Estimates for ideal, clean interfaces

Task: estimate the estimated r²SCAN+rVV10 result for hexagonal scandium diboride (10-11) on top of orthorhombic copper monotelluride (001).
Answer: interfacial work of separation 0.91 J/m2

Task: estimate the estimated r²SCAN+rVV10 result for hexagonal palladium monotelluride (10-10) on top of orthorhombic silicon disulfide (010) (remark: this method failed a lab check: work of separation).
Answer: interfacial work of separation 0.17 J/m2

Task: estimate the estimated r²SCAN+rVV10 result for Pnnm PtGe2(110) on F-43m HoAuSn(110) (remark: this method failed a lab check: work of separation).
Answer: interfacial work of separation 1.94 J/m2

Task: estimate the estimated r²SCAN+rVV10 result for tetragonal molybdenum dioxide (100) on top of tetragonal Sr3Ti2O7(001) (remark: this method failed a lab check: work of separation).
Answer: interfacial work of separation 0.91 J/m2

Task: estimate the estimated r²SCAN+rVV10 result for P4/nmm InBi(001) on P63/mmc Co(10-10).
Answer: interfacial work of separation 1.83 J/m2

Task: estimate the estimated r²SCAN+rVV10 result for cubic TaIr3(100) on top of loellingite iron diarsenide (010) (remark: this method failed a lab check: work of separation).
Answer: interfacial work of separation 3.37 J/m2

Q: What does estimated r²SCAN+rVV10 give for L21 Co2FeSi(100) on top of cubic aluminum arsenide (110) (remark: this method failed a lab check: work of separation)?
A: The interfacial work of separation is 2.2 J/m2.

Task: estimate the estimated r²SCAN+rVV10 result for platinum silicide (011) with a titanium aluminide (101) overlayer (remark: this method has passed no lab check, and failed one on pairs that react).
Answer: interfacial work of separation 2.93 J/m2